Compound & Symmetry & System & Functional & Migration energy barrier [eV] \\
\hline
K2AgAs & Cmcm & Ag migration by the interstitial mechanism, charge: 1, path: the easiest & ML-HSE06 on a learned potential's paths & 0.30 \\
lanthanum oxytelluride (La$_2$O$_2$Te) & I4/mmm & O diffusion via vacancies, ion charge: -2, path: the easiest & ML-r2SCAN on a learned potential's paths & 1.03 \\
LaVSe$_3$ & P2$_1$/c & migration of the La interstitial, ion charge: 3, path: the easiest & ML-r2SCAN+U on a learned potential's paths & 1.12 \\
CaSi$_2$S$_5$ & I-42d & Ca diffusion via vacancies, ion charge: 1, path: the easiest & ML-HSE06 on a learned potential's paths & 1.01 \\